Task: estimate the ML-r2SCAN+rVV10 result for GaSe monolayer in contact with Ir(111).
Answer: unrelaxed work of separation 0.9 J/m²

Q: What does ML-HSE06+SOC give for the CdxMg1−xSe (x = 0.625)/ZnTe interface (substrate: InAs(110)) (remark: this method failed a lab check)?
A: The hole barrier from the first layer into the second is -1.1 eV.